Estimated by a model fitted to DFT

## In2O3 (Ia-3), W hopping via vacancies, bixbyite, on In's site, paired with a vacancy of In, charge 0
estimated r2SCAN results
migration energy: 3.09 eV

## wurtzite ZnO, Co interstitial [+1]
surrogate r2SCAN results
migration barrier: 0.8 eV

## SiC, Ni_Si–V_Si pair with charge 0, 4H
ML-estimated r2SCAN results
activation energy for migration: 4.26 eV

## TiO2, F interstitial with charge +1, anatase
ML-predicted r2SCAN results
energy barrier for diffusion (excluding formation): 1.57 eV

## MgO, +3 state of the N interstitial, rock-salt
estimated r2SCAN results
activation energy for migration: 1.37 eV

## Y3Al5O12, Sn in interstitial configuration [0], garnet
estimated r2SCAN results
long-range migration barrier: 0.7 eV

## zinc-blende CdTe, In interstitial [+3]
ML-estimated HSE06 results
hopping barrier for long-range diffusion: 1.15 eV

## Si, As atom at an interstitial site, q = 0, diamond-cubic
ML-r2SCAN results
migration energy: 0.27 eV

## zinc-blende GaSb, diffusing S interstitials in charge state -2
estimated r2SCAN results
migration barrier: 1.12 eV

## CoSi2 (Fm-3m), Li_Si–V_Si complex, fluorite-type
ML-predicted r2SCAN results
diffusion barrier: 1.65 eV

## AlN (P63mc), mobile interstitial Ar in charge state 0, wurtzite
ML-r2SCAN results
hopping barrier for long-range diffusion: 1.14 eV

## BAs (F-43m), Ta_B-V_B pair with charge +2, zinc-blende
ML-estimated r2SCAN results
migration barrier: 3.98 eV

## TiSi2 (Fddd), Mo migration by the vacancy mechanism, C54, on Si's site, paired with a vacancy of Si
estimated r2SCAN results
migration barrier: 1.7 eV

## C, Mo_C with a neighbouring V_C carrying total charge -1, diamond-cubic
surrogate HSE06 results
migration enthalpy: 8.17 eV

## Y2O3 (Ia-3), Te migration by the interstitial mechanism, bixbyite, charge -2
ML-HSE06 results
migration barrier: 1.51 eV

## ZrO2, I substituting O and migrating via a O vacancy [+3], tetragonal
ML-predicted HSE06 results
migration barrier: 2.21 eV